Predictions of a model fitted to DFT (not first-principles results).

[ML-r²SCAN+rVV10] Y14.4Al11.5Hf10.2Si6.4O28.8N28.8 glass (remark: a learned potential made the glass): density = 5.67 g/cm³
[ML-r²SCAN+rVV10] Ge-doped Al2O3 glass (19 cation % Ge) (remark: a learned potential made the glass): density = 3.57 g/cm³
[ML-DFT-r2SCAN] glassy cobalt-molybdenum-boron (69 at.% Co, 14 at.% Mo and 17 at.% B) (remark: a learned potential made the glass): density = 8.78 g/cm³
[ML-DFT-r2SCAN] amorphous Ti50B50 (remark: a learned potential made the glass): density = 4.75 g/cm³
[ML-r²SCAN+rVV10] amorphous La38Nb31Zr24Hf7 oxide (remark: a learned potential made the glass): density = 5.83 g/cm³
[ML-r²SCAN+rVV10] arsenic-antimony-selenium glass (33 at.% As, 29 at.% Sb and 38 at.% Se) (remark: a learned potential made the glass): density = 5.14 g/cm³
[ML-r²SCAN+rVV10] Ge-Ta-O glass (cation ratio Ge:Ta = 52:48) (remark: a learned potential made the glass): density = 5.69 g/cm³
[ML-r²SCAN+rVV10] ITZO glass (In:Zn:Sn = 52:42:6) (remark: a learned potential made the glass): density = 6.45 g/cm³
[ML-DFT-r2SCAN] glassy calcium-aluminum-lanthanum (70 at.% Ca, 25 at.% Al and 5 at.% La) (remark: a learned potential made the glass): density = 2.05 g/cm³
[ML-r²SCAN+rVV10] amorphous P7Ge13Te49S31 (remark: a learned potential made the glass): density = 4.38 g/cm³
[ML-r²SCAN+rVV10] amorphous Ga43Hf40Zr17 oxide (remark: a learned potential made the glass): density = 7.08 g/cm³
[ML-r²SCAN+rVV10] gallium-arsenic-selenium glass (10 at.% Ga, 41 at.% As and 49 at.% Se) (remark: a learned potential made the glass): density = 4.57 g/cm³
[ML-r²SCAN+rVV10] Ti-Al-Si-O glass (cation ratio Ti:Al:Si = 67:21:12) (remark: a learned potential made the glass): density = 3.55 g/cm³
[ML-r²SCAN+rVV10] amorphous Zr55Mo39B6 oxide (remark: a learned potential made the glass): density = 5.19 g/cm³
[ML-r²SCAN+rVV10] amorphous Ga64Y29Si7 oxide (remark: a learned potential made the glass): density = 4.99 g/cm³
[ML-DFT-r2SCAN] glassy zirconium-aluminum-boron (63 at.% Zr, 14 at.% Al and 23 at.% B) (remark: a learned potential made the glass): density = 5.77 g/cm³
[ML-r²SCAN+rVV10] Y-Ba-O glass (cation ratio Y:Ba = 59:41) (remark: a learned potential made the glass): density = 5.18 g/cm³
[ML-r²SCAN+rVV10] arsenic-tellurium-sulfur glass (4 at.% As, 70 at.% Te and 26 at.% S) (remark: a learned potential made the glass): density = 5.03 g/cm³
[ML-r²SCAN+rVV10] Zr26.7Ba14.4O41.2N17.7 glass (remark: a learned potential made the glass): density = 5.32 g/cm³
[ML-r²SCAN+rVV10] Hf16.9Zr10.9La7.4O60.9N3.9 glass (remark: a learned potential made the glass): density = 7.53 g/cm³
[ML-r²SCAN+rVV10] La-Pb-Si-O glass (cation ratio La:Pb:Si = 51:25:24) (remark: a learned potential made the glass): density = 6.18 g/cm³
[ML-r²SCAN+rVV10] Ba-Ta-O glass (cation ratio Ba:Ta = 65:35) (remark: a learned potential made the glass): density = 6.25 g/cm³
[ML-r²SCAN+rVV10] Bi-Nb-Ga-Al-O glass (cation ratio Bi:Nb:Ga:Al = 54:27:10:9) (remark: a learned potential made the glass): density = 6.83 g/cm³
[ML-r²SCAN+rVV10] gallium-germanium-antimony-sulfur glass (11 at.% Ga, 29 at.% Ge, 41 at.% Sb and 19 at.% S) (remark: a learned potential made the glass): density = 5.22 g/cm³
[ML-r²SCAN+rVV10] gallium-niobium-selenium glass (33 at.% Ga, 14 at.% Nb and 53 at.% Se) (remark: a learned potential made the glass): density = 5.00 g/cm³
[ML-r²SCAN+rVV10] Zr12.3Ta11Ge9.1O62.2N5.4 glass (remark: a learned potential made the glass): density = 6.11 g/cm³
[ML-r²SCAN+rVV10] arsenic-antimony-selenium glass (4 at.% As, 38 at.% Sb and 58 at.% Se) (remark: a learned potential made the glass): density = 5.18 g/cm³
[ML-r²SCAN+rVV10] germanium-tellurium-sulfur glass (24 at.% Ge, 18 at.% Te and 58 at.% S) (remark: a learned potential made the glass): density = 3.29 g/cm³
[ML-r²SCAN+rVV10] amorphous Si44Ca39Co17 oxide (remark: a learned potential made the glass): density = 3.08 g/cm³
[ML-r²SCAN+rVV10] amorphous Ca36Fe35Al29 oxide (remark: a learned potential made the glass): density = 3.61 g/cm³
[ML-r²SCAN+rVV10] amorphous Co43W26Ge23In8 oxide (remark: a learned potential made the glass): density = 5.42 g/cm³
[ML-r²SCAN+rVV10] bismuth-selenium-sulfur glass (31 at.% Bi, 59 at.% Se and 10 at.% S) (remark: a learned potential made the glass): density = 5.77 g/cm³